Estimates, from a fitted model

# ML-estimated thermal conductivity [W/(m K)]
SiNiSe: 5.4
Zn$_{0.62}$Be$_{0.38}$Se: 5.9
Ba4Si3Se10: 0.79
Zn$_{0.4}$Fe$_{0.6}$Te: 3.31
Al$_{0.61}$Ga$_{0.39}$Ge: 11.5
AgGa$_5$S$_8$: 1.92
Ba$_2$TlBr$_5$: 0.51
YbMg$_2$H$_2$: 30.6
Zn$_{0.8}$Mg$_{0.2}$Se: 4.39
Sc$_3$Mn$_3$Ge$_2$Te$_9$: 1.08
TlOBr: 0.89
Ca$_2$ErSbSe$_6$: 0.79
Ge0.05Na2S3P0.95: 1.21
Ge$_{0.8}$Rh$_{0.2}$: 11.7
CdMoS$_4$: 2.21
BiBSe$_3$: 0.91
LiPr$_6$N$_3$Cl$_{10}$: 1.11
Ti0.85Hf0.15S2: 3.70
Ho$_3$GaS$_6$: 1.72
Cu$_5$As$_3$ClO$_{12}$ (P6$_3$/m, hexagonal): 2.80
YbNaGeS$_4$: 1.54
YbZn2Bi2: 1.92
Rb$_5$NaSe$_3$: 1.06
Cu3NbS3.72Se0.28: 3.25